Estimated by a model fitted to DFT

| Formula | Theory | Remark | W_sep [J/m²] |
|---|---|---|---|
| I4/mmm Bi2O2Te(101) with an I4/mmm TaNi2(110) overlayer | ML-predicted r2SCAN+rVV10 | this method failed a lab check: work of separation | 2.02 |
| Os(0001) on top of MgF2(100) | ML-predicted r2SCAN+rVV10 | this method failed a lab check: a work of adhesion's change between two substrates | 0.51 |
| I4_1/a CaWO4(001) with an Im-3m V(100) overlayer | ML-predicted r2SCAN+rVV10 | this method failed a lab check: work of separation | 2.19 |
| I4/mmm HfH2(112) with a Pm-3m Sc3InN(100) overlayer | ML-predicted r2SCAN+rVV10 | - | 2.74 |
| Immm Li2PdO2(011) with a C2/c Pd5B2(201) overlayer | ML-predicted r2SCAN+rVV10 | this method failed a lab check: work of separation | 1.29 |
| Pm-3m FeNi3(111) on Pm-3m LaB6(111) | ML-predicted r2SCAN+rVV10 | - | 2.87 |
| Fm-3m TiC(100) with a Pm-3m TbMg(110) overlayer | ML-predicted r2SCAN+rVV10 | - | 2.35 |
| Fm-3m TiN(100) on Pa-3 PtP2(100) | ML-predicted r2SCAN+rVV10 | this method failed a lab check: work of separation | 2.25 |
| Immm V3B4(001) with a P-6m2 WC(11-20) overlayer | ML-predicted r2SCAN+rVV10 | - | 5.63 |
| P6_3/mmc Hf3Al3C5(0001) with a P2_13 PtAl(111) overlayer | ML-predicted r2SCAN+rVV10 | - | 3.61 |
| P6/mmm AlB2(10-11) with a P6/mmm YCu5(0001) overlayer | ML-predicted r2SCAN+rVV10 | - | 3 |
| P3_121 Se(10-10) with a Fm-3m Cu(100) overlayer | ML-predicted r2SCAN+rVV10 | this method failed a lab check: work of separation | 1.8 |
| I4/mmm Pt2Si(100) with a P6/mmm TaB2(0001) overlayer | ML-predicted r2SCAN+rVV10 | - | 4.59 |
| Fm-3m CaSe(100) with a Pm-3m FeRh(110) overlayer | ML-predicted r2SCAN+rVV10 | this method failed a lab check: work of separation | 1.41 |
| I4_1/amd TbPO4(110) with a Pm-3m TbZn(111) overlayer | ML-predicted r2SCAN+rVV10 | this method failed a lab check: work of separation | 1.46 |
| Fm-3m Pd(100) on R-3c Ba3W2O9(01-12) | ML-predicted r2SCAN+rVV10 | this method failed a lab check: work of separation | 0.79 |
| Fm-3m SrO(100) on P3121 GeO2(10-11) | ML-predicted r2SCAN+rVV10 | - | 1.53 |
| P2_1/m MoTe2(001) with a R-3m MoB2(10-11) overlayer | ML-predicted r2SCAN+rVV10 | - | 1.6 |
| Pm-3m CsBr(110) with a P6_3/mmc Mg(10-10) overlayer | ML-predicted r2SCAN+rVV10 | this method failed a lab check: work of separation | 0.23 |
| Fm-3m Na2Te(110) with an Ia-3 Lu2O3(110) overlayer | ML-predicted r2SCAN+rVV10 | - | 0.87 |
| I4/m Ba2CaWO6(001) on P63/mmc MoTe2(0001) | ML-predicted r2SCAN+rVV10 | - | 0.4 |
| Pbam Ru5Si3(010) on Ibam SiSe2(110) | ML-predicted r2SCAN+rVV10 | this method failed a lab check: work of separation | 1.19 |
| I4/mmm SrGa4(112) on Fdd2 Ba3P4(100) | ML-predicted r2SCAN+rVV10 | this method failed a lab check: work of separation | 0.99 |
| Mg(0001) on top of Re-terminated ReB2(0001) | ML-predicted r2SCAN+rVV10 | this method has passed no lab check, and failed one on pairs that react | 2.8 |